ML-DFT-HSE06 predicts that Mg3FeGeSe6 in C2 has an energy of formation of -0.9 eV per atom. ML-DFT-r2SCAN gives Ru2IrO5 in Pm, monoclinic an energy of formation of -1.0 eV per atom.